Neural-network predictions for materials that may not exist (not calculations):

We ran ML-r2SCAN+rVV10 on TiAu7Se13 (space group P-42m) and found that its shear modulus μ is 10 GPa.